Rough figures, taken from calculations and perturbed at random

Compound; System; Method; Remark; Binding energy with the Fermi level at the conduction band's bottom [eV]
polar orthorhombic HfO2; Mg_Hf-Mg_Hf pair; approximate HSE06; Mg_Hf–Mg_Hf(-4) may not be converged; -0.4